A carbon substitutional on oxygen (C_O) in Mo2 O9 Sb1 Tb1 (C2/c, #15) was studied in ML-r²SCAN with HSE06 band edges (remark: further charges may be stable; 4f levels left out), where its ε(0/-) − Ev equals 2.7 eV.
Within ML-HSE06 hybrid DFT, a gallium substitutional on copper (Ga_Cu) in Al1 Cu1 O6 Sn2 (C2/m, #12) (remark: further charges may be stable) is found to have an ε(0/-) − Ev of 2.0 eV.
A nitrogen substitutional on oxygen (N_O) in C₁₆H₆O₈Pb₂ (C2/m, #12) was studied in ML-r²SCAN+rVV10 with HSE06 band edges (remark: further charges may be stable), where its ε(0/-) − Ev equals 1.5 eV.
Np vacancy in Cs2Pb2NpS6 (C2/m) was studied in ML-r²SCAN+rVV10 with HSE06 band edges (remark: further charges may be stable), where its ε(0/-) − Ev equals 0.7 eV.
Within ML-DD-RSH-CAM, a barium vacancy defect (Vac_Ba) in Ba1 Cu1 La1 S2 Se1 (Cmcm, #63) (remark: further charges may be stable) is found to have an ε(0/-) − Ev of 0.5 eV.
A nitrogen substitutional on oxygen (N_O) in O3 Sc2 (Ia3̄, #206) was studied in ML-HSE06 hybrid DFT (remark: further charges may be stable), where its ε(0/-) − Ev equals 2.2 eV.
Within ML-r²SCAN with HSE06 band edges, a nitrogen substitutional on oxygen (N_O) in O15 Pb5 Ti1 Zr4 (Cm, #8) (remark: further charges may be stable) is found to have an ε(0/-) − Ev of 1.0 eV.
Within ML-r²SCAN+rVV10 with HSE06 band edges, a sodium vacancy defect (Vac_Na) in K1 Na1 S1 (Pnma, #62) (remark: further charges may be stable) is found to have an ε(0/-) − Ev of 1.0 eV.